ML estimates for known or invented materials (not simulated directly).

RhAs–Ga2AsP(001) interface / ML-r²SCAN with HSE06 band edges (remark: this method failed a lab check) / n-type Schottky barrier: 1.2 eV
TaNi3 on GaAs(110) / ML-r²SCAN with HSE06 band edges (remark: this method failed a lab check) / n-type Schottky barrier: 0.6 eV
W–6H-SiC(000-1) interface / ML-r²SCAN with HSE06 band edges (remark: this method failed a lab check) / n-type Schottky barrier: 1.1 eV
Rh on SiGe(110) / ML-r²SCAN with HSE06 band edges (remark: this method failed a lab check) / n-type Schottky barrier: 0.8 eV
Zr2Si–SiGe(100) interface / ML-r²SCAN with HSE06 band edges (remark: this method failed a lab check) / n-type Schottky barrier: 0.5 eV
NbPtSi–AlGaN2(0001) interface / ML-r²SCAN with HSE06 band edges (remark: this method failed a lab check) / n-type Schottky barrier: 1.7 eV
RhSn on 4H-SiC(000-1) / ML-r²SCAN with HSE06 band edges (remark: this method failed a lab check) / n-type Schottky barrier: 1.3 eV
PdTe2–GaSb(110) interface / ML-r²SCAN with HSE06 band edges (remark: this method failed a lab check) / n-type Schottky barrier: 0.4 eV
IrTe2–Ga2AsP(110) interface / ML-r²SCAN with HSE06 band edges (remark: this method failed a lab check) / n-type Schottky barrier: 1.2 eV
WGe2–6H-SiC(000-1) interface / ML-r²SCAN with HSE06 band edges (remark: this method failed a lab check) / n-type Schottky barrier: 1.5 eV
VIr–Ge(110) interface / ML-r²SCAN with HSE06 band edges (remark: this method failed a lab check) / n-type Schottky barrier: 0.6 eV
PdSn3–c-BN(001) interface / ML-r²SCAN with HSE06 band edges (remark: this method failed a lab check) / n-type Schottky barrier: 3.3 eV